Estimated by a model fitted to DFT

1. PdGe(111) (Pnma) on a CoSi2(111) (Fm-3m) substrate: ML-predicted r2SCAN+rVV10 work of separation per unit area 2.35 J/m2
2. YSi2(10-10) (P6/mmm) on a ZrTe2(0001) (P-3m1) substrate: ML-predicted r2SCAN+rVV10 work of separation per unit area 0.37 J/m2
3. I4/mmm Hf3Te2(001) on I-42d ZnGeP2(110): ML-predicted r2SCAN+rVV10 (remark: this method failed a lab check: work of separation) work of separation per unit area 0.36 J/m2
4. Bi2GeO5(100) (Cmc2_1) on a RbBr(100) (Fm-3m) substrate: ML-predicted r2SCAN+rVV10 work of separation per unit area 0.43 J/m2
5. TiGe2(010) (Fddd) on a CsF(100) (Fm-3m) substrate: ML-predicted r2SCAN+rVV10 (remark: this method failed a lab check: work of separation) work of separation per unit area 0.29 J/m2
6. LaNi2(111) (Fd-3m) on a C(110) (Fd-3m) substrate: ML-predicted r2SCAN+rVV10 (remark: this method failed a lab check: work of separation) work of separation per unit area 3.48 J/m2
7. SrO2(001) (I4/mmm) on a Cu2SiS3(010) (Cc) substrate: ML-predicted r2SCAN+rVV10 work of separation per unit area 0.98 J/m2
8. Mo2N(100) (I4_1/amd) on a LaCu2(10-10) (P6/mmm) substrate: ML-predicted r2SCAN+rVV10 work of separation per unit area 3.22 J/m2
9. F-43m BeS(110) on R-3c Ga2O3(10-11): ML-predicted r2SCAN+rVV10 work of separation per unit area 1.29 J/m2
10. BiOBr(001) (P4/nmm) on a SrZnF4(001) (I4_1/a) substrate: ML-predicted r2SCAN+rVV10 work of separation per unit area 0.46 J/m2
11. VB(010) (Cmcm) on a CaTi2O4(010) (Cmcm) substrate: ML-predicted r2SCAN+rVV10 work of separation per unit area 3.3 J/m2
12. LaYO3(100) (Pnma) on a RhF3(10-14) (R-3c) substrate: ML-predicted r2SCAN+rVV10 work of separation per unit area 2.81 J/m2
13. I41md NbP(001) on Im-3 IrAs3(110): ML-predicted r2SCAN+rVV10 (remark: this method failed a lab check: work of separation) work of separation per unit area 3.4 J/m2
14. Ta6S(001) (C2/c) on a RbSmO2(10-14) (R-3m) substrate: ML-predicted r2SCAN+rVV10 (remark: this method failed a lab check: work of separation) work of separation per unit area 1.51 J/m2
15. NiSi2(110) (Fm-3m) on a TiO2(101) (I4_1/amd) substrate: ML-predicted r2SCAN+rVV10 (remark: this method failed a lab check: work of separation) work of separation per unit area 0.73 J/m2
16. Pd3Sn(110) (Pm-3m) on a GaAs(110) (F-43m) substrate: ML-predicted r2SCAN+rVV10 (remark: this method failed a lab check: work of separation) work of separation per unit area 1.91 J/m2